Machine-learning estimates, not calculations

* Pmmn RuB2(110) on I-42d AgInS2(110): surrogate r²SCAN+rVV10 (remark: this method failed a lab check: work of separation) work of interfacial separation 1.64 J/m2
* NiSb (10-10) on SrTl (100): surrogate r²SCAN+rVV10 work of interfacial separation 1.83 J/m2
* NiMnSb (111) on BiPO$_{4}$ (10-10): surrogate r²SCAN+rVV10 (remark: this method failed a lab check: work of separation) work of interfacial separation 1.77 J/m2
* PtGe$_{2}$ (110) on KMgF$_{3}$ (100): surrogate r²SCAN+rVV10 (remark: this method failed a lab check: work of separation) work of interfacial separation 0.27 J/m2